a-Zn-Si-W-Ge-O (cation ratio Zn:Si:W:Ge = 65:19:11:5) | ML-r²SCAN+rVV10 (remark: a learned potential made the glass) | formation energy: -2.03 eV/atom
amorphous zirconium-nickel alloy (77 at.% Zr and 23 at.% Ni) | ML-r2SCAN (remark: a learned potential made the glass) | formation energy: -0.10 eV/atom
amorphous Zn74Ga12Ti10As4 oxide | ML-r²SCAN+rVV10 (remark: a learned potential made the glass) | formation energy: -1.85 eV/atom
a-Ta-Ti-Si-Nb-O (cation ratio Ta:Ti:Si:Nb = 45:41:8:6) | ML-r²SCAN+rVV10 (remark: a learned potential made the glass) | formation energy: -3.10 eV/atom